compound	space group	case	method	remark	result
melt-quenched amorphous Se0.76Si0.14Te0.1	-	-	ML-r2SCAN+D3	a learned potential made the glass	E_form -0.11 eV/atom
amorphous ZrO2 with a Mo3Zn metal gate	-	-	ML-r2SCAN	a learned potential made the glass; this method failed a lab check	gate electrode EWF 4.02 eV
amorphous Al0.6Ta0.4O1.9 on a ML MoTe2 substrate	-	-	ML-r2SCAN with hybrid band edges	a learned potential made the glass; this method failed a lab check	conduction band discontinuity (Al0.6Ta0.4O1.9 relative to MoTe2) 1.07 eV
CaRh4Sn2	I4/mcm	(100)-oriented surface	ML-r2SCAN	-	electron work function 3.55 eV
TlAcSe2	R-3m	-	ML-r2SCAN+rVV10	-	CBM effective mass 0.79 m_e
Fe6SiP	C2	-	ML-r2SCAN	-	E_f -0.22 eV/atom
Ge3MoSe4S4	P-6m2	-	ML-r2SCAN+rVV10	without LO-TO splitting	highest optical phonon frequency at Γ 418 cm⁻¹
melt-quenched amorphous Hf0.75La0.13P0.12O2	-	-	ML-r2SCAN	a learned potential made the glass	total dielectric constant (electronic + ionic) 17.2
RaYScO4	Pnma	-	ML-r2SCAN	-	rigidity modulus 66 GPa
KAgCoBr4	I-4	-	ML-r2SCAN+U+rVV10	-	effective hole mass 3.6 m_e
ScTi2Sn5	I4/mmm	Sc and Ti on each other's sites, charge: 0	ML-r2SCAN	-	energy cost of swapping two nearby atoms 0.19 eV
Fe13S27	P21	-	ML-r2SCAN+rVV10	-	predicted VBM–CBM gap 0.44 eV
CeMg16Si7O32	P-43m	-	ML-r2SCAN	-	predicted VBM–CBM gap 2.08 eV
orthorhombic RuB2 (110)/cubic SrO (100), fit 2	-	-	ML-r2SCAN+rVV10 with HSE06 band edges	this method failed a lab check	Schottky barrier Φn 2.87 eV
AlTi4C3	P63/mmc	(10-10)-oriented surface	an ML model of the study of adsorption in HSE06+D4 (starting from r2SCAN's structures)	-	E_ads(Cl) from HSE06+D4 -2.57 eV
BaCaZnTe3	P-3	aluminum substituting for zinc (AlZn)	ML-r2SCAN with HSE06 band edges	further charges may be stable	ε(+1/0) − Ev 1.81 eV
RhIrBi6	C2/m	(131) surface	ML-r2SCAN+rVV10	-	surface energy per unit area 0.84 J/m²
MgSiAsP	I212121	-	ML-r2SCAN	-	bulk elastic modulus 72 GPa
Rh2P on top of 6H-SiC (000-1)	-	-	ML-r2SCAN with HSE06 band edges	this method failed a lab check	Schottky barrier Φn 0.94 eV
TiN (100) contact to ML MoSSe (Se side down)	-	-	ML-r2SCAN+rVV10	-	unrelaxed work of adhesion 0.64 J/m²
Th7Ti8Al14H43	P6/mmm	(11-22)-oriented surface	ML-r2SCAN	-	electron work function 3.61 eV
melt-quenched amorphous Ba0.67Mg0.33Ox	-	-	ML-r2SCAN	a learned potential made the glass	E_form -2.62 eV/atom
Fe6Pd2B	C2/m	-	ML-r2SCAN	-	predicted VBM–CBM gap 0.00 eV
Pmn21 WTe2(001) on R-3m Ba3V2O8(0001)	-	-	ML-r2SCAN+rVV10 with HSE06 band edges	this method failed a lab check	Schottky barrier Φn 4.02 eV
PbSi2O5	Pnma	thallium substituting for lead (TlPb)	ML-r2SCAN with HSE06 band edges	further charges may be stable	ε(0/−1) − Ev 1.80 eV
Ac2O3	Cmcm	temperature: 300	ML-r2SCAN	-	direction-averaged phonon thermal conductivity of the isotopically pure crystal at 300 K from the Boltzmann transport equation with r2SCAN 2.47 W/m·K
KBi2CuS4	Cmc21	(100) surface	ML-r2SCAN	-	surface energy per unit area 0.36 J/m²
TiMoRu2	Fm-3m	-	ML-r2SCAN	-	E_f -0.23 eV/atom
Ba2CrTaO6	Fm-3m	-	ML-r2SCAN+U	-	predicted VBM–CBM gap 2.72 eV
U2NiC2	I4/mmm	(110)-oriented surface	ML-RPBE	-	E_ads(O) from RPBE -1.62 eV
Sr2Ce7SnTe7S32	P42/m	-	ML-r2SCAN+rVV10	-	predicted VBM–CBM gap 0.43 eV
melt-quenched amorphous silicon magnesium oxynitride (Si0.8Mg0.2O1.354N0.297)	-	-	ML-r2SCAN	a learned potential made the glass	E_form -2.52 eV/atom